Machine-learning estimates, not calculations

We ran estimated r²SCAN+rVV10 on a film of Cu$_{6}$Sn$_{5}$(100) on Ti$_{5}$Se$_{4}$(100) and found that its work of separation per unit area is 0.89 J m⁻².
When P-6m2 NbN(10-10) on P-6m2 WC(11-20) is calculated with estimated r²SCAN+rVV10, the work of separation per unit area is 3.3 J m⁻².
When P-6m2 TaN(10-11) on Fd-3m C(111) is calculated with estimated r²SCAN+rVV10 (remark: this method failed a lab check: work of separation), the work of separation per unit area is 5.66 J m⁻².
When Fd-3m YRh2(110) on P42/nmc HfO2(001) is calculated with estimated r²SCAN+rVV10 (remark: this method failed a lab check: work of separation), the work of separation per unit area is 1.99 J m⁻².
We ran estimated r²SCAN+rVV10 on a film of Pt(100) on tetragonal PbTiO$_{3}$(210) (remark: this method failed a lab check: work of separation) and found that its work of separation per unit area is 1.77 J m⁻².
When R3c LiTaO3(11-20) on R-3c LaAlO3(11-20) is calculated with estimated r²SCAN+rVV10, the work of separation per unit area is 3.38 J m⁻².
We ran estimated r²SCAN+rVV10 on P-62m TaN(11-20) on Pm-3m TiRu(110) and found that its work of separation per unit area is 3.9 J m⁻².
We ran estimated r²SCAN+rVV10 on a film of TaP(001) on ZnAl$_{2}$S$_{4}$(100) (remark: this method failed a lab check: work of separation) and found that its work of separation per unit area is 2.46 J m⁻².